Compound & Method & Remark & Mean bond length [Å] \\
\hline
YAsSb metallic glass (atomic ratio Y:As:Sb = 63:32:5) & ML-r2SCAN+rVV10 & a learned potential made the glass & 3.07 \\
a-Lu$_{21.8}$Hf$_{10.4}$Zr$_{4.8}$O$_{63}$ & ML-r2SCAN+rVV10 & a learned potential made the glass & 2.18 \\
a-GeSeS (atomic ratio Ge:Se:S = 36:27:37) & ML-r2SCAN+rVV10 & a learned potential made the glass & 2.30 \\
a-InGeSe (atomic ratio In:Ge:Se = 37:37:26) & ML-r2SCAN+rVV10 & a learned potential made the glass & 2.65 \\
amorphous Ni52Mg48 oxide & ML-r2SCAN+rVV10 & a learned potential made the glass & 2.07 \\
a-Ge$_{30}$Hf$_{3.3}$O$_{66.7}$ & ML-r2SCAN+rVV10 & a learned potential made the glass & 1.79 \\
a-Zr$_{23.9}$Ba$_{17.3}$Al$_{3.1}$O$_{27.9}$N$_{27.9}$ & ML-r2SCAN+rVV10 & a learned potential made the glass & 2.42 \\
amorphous Ge36Zr13Te45S6 & ML-r2SCAN+rVV10 & a learned potential made the glass & 2.67 \\
a-Nb$_{12.3}$Ba$_{10.5}$Al$_{8.7}$Zr$_{4.7}$O$_{63.8}$ & ML-r2SCAN+rVV10 & a learned potential made the glass & 2.28 \\
a-B$_{21.8}$Zn$_{11.5}$Si$_{5.8}$Al$_{2.1}$O$_{58.8}$ & ML-r2SCAN+rVV10 & a learned potential made the glass & 1.64 \\
a-HfTiGe (atomic ratio Hf:Ti:Ge = 55:3:42) & ML-r2SCAN+rVV10 & a learned potential made the glass & 2.90 \\
a-SiCN:H (45 at.% Si, 10 at.% C, 34 at.% N and 11 at.% H, mass density 2.494 g cm⁻³) & ML-r2SCAN+rVV10 & a learned potential made the glass & 1.86 \\
NiNbB metallic glass (atomic ratio Ni:Nb:B = 54:33:13) & ML-r²SCAN & a learned potential made the glass & 2.59 \\
a-GeSiTeSe (atomic ratio Ge:Si:Te:Se = 44:13:28:15) & ML-r2SCAN+rVV10 & a learned potential made the glass & 2.53 \\
a-Ti$_{14.3}$Nb$_{8.9}$Zr$_{8.6}$O$_{68.2}$ & ML-r2SCAN+rVV10 & a learned potential made the glass & 2.01 \\
a-Sn$_{14.5}$In$_{11.9}$Ga$_{10.8}$O$_{62.9}$ & ML-r2SCAN+rVV10 & a learned potential made the glass & 2.06 \\
a-Si$_{26.6}$Al$_{15.6}$O$_{20.2}$N$_{37.6}$ & ML-r2SCAN+rVV10 & a learned potential made the glass & 1.77 \\
a-FeAsTeSe (atomic ratio Fe:As:Te:Se = 8:32:43:17) & ML-r2SCAN+rVV10 & a learned potential made the glass & 2.59 \\
amorphous Y36Hf27Ta24Zr13 oxide & ML-r2SCAN+rVV10 & a learned potential made the glass & 2.16 \\
TiCuIrFe metallic glass (atomic ratio Ti:Cu:Ir:Fe = 47:37:11:5) & ML-r²SCAN & a learned potential made the glass & 2.74 \\
FeBC metallic glass (atomic ratio Fe:B:C = 84:12:4) & ML-r²SCAN & a learned potential made the glass & 2.50 \\
a-CuBC (atomic ratio Cu:B:C = 23:52:25, mass density 2.186 g cm⁻³) & ML-r2SCAN+rVV10 & a learned potential made the glass & 1.83 \\
a-Zr$_{23.1}$Ta$_{5.2}$Hf$_{4.2}$O$_{67.5}$ & ML-r2SCAN+rVV10 & a learned potential made the glass & 2.11 \\
amorphous Ni71Si23B6 oxynitride with 49% N & ML-r2SCAN+rVV10 & a learned potential made the glass & 2.00 \\